{"formula": "RuTi6O12", "sg": "R-3", "xc": "ML-r2SCAN meta-GGA", "modulus of rigidity [GPa]": 91}
{"formula": "In5Mo6Cr", "sg": "Cmmm", "xc": "ML-r2SCAN meta-GGA", "modulus of rigidity [GPa]": 65}
{"formula": "Al4CsSi2F21", "sg": "P21/c", "xc": "ML-r2SCAN meta-GGA", "modulus of rigidity [GPa]": 30}
{"formula": "AlGe2Te", "sg": "P-3m1", "xc": "ML-r2SCAN+rVV10", "modulus of rigidity [GPa]": 25}
{"formula": "P2Mo2O11", "sg": "P-1", "xc": "ML-r2SCAN+U", "modulus of rigidity [GPa]": 33}
{"formula": "MoLa3S6", "sg": "P2/m", "xc": "ML-r2SCAN+rVV10", "modulus of rigidity [GPa]": 33}
{"formula": "Mo2Nb", "sg": "I4/mmm", "xc": "ML-r2SCAN meta-GGA", "modulus of rigidity [GPa]": 107}
{"formula": "Pt4Ni12CuGaMg", "sg": "P4/mmm", "xc": "ML-r2SCAN meta-GGA", "modulus of rigidity [GPa]": 86}
{"formula": "VEuNaO4", "sg": "Cmcm", "xc": "ML-r2SCAN meta-GGA", "modulus of rigidity [GPa]": 36}
{"formula": "Mg3Y2ONSe3Cl", "sg": "P21/m", "xc": "ML-r2SCAN+rVV10", "modulus of rigidity [GPa]": 42}
{"formula": "Rh2Pd5Ir3Sc6", "sg": "Pmmm", "xc": "ML-r2SCAN meta-GGA", "modulus of rigidity [GPa]": 65}
{"formula": "AlRuMn2", "sg": "F-43m", "xc": "ML-r2SCAN meta-GGA", "modulus of rigidity [GPa]": 70}
{"formula": "Ca2Si5N8", "sg": "P21", "xc": "ML-r2SCAN meta-GGA", "modulus of rigidity [GPa]": 94}
{"formula": "Zr17Se18", "sg": "C2", "xc": "ML-r2SCAN meta-GGA", "modulus of rigidity [GPa]": 61}
{"formula": "Ni5Sb2", "sg": "R-3m", "xc": "ML-r2SCAN meta-GGA", "modulus of rigidity [GPa]": 45}
{"formula": "SrNiZr3O8", "sg": "R-3m", "xc": "ML-r2SCAN+U", "modulus of rigidity [GPa]": 56}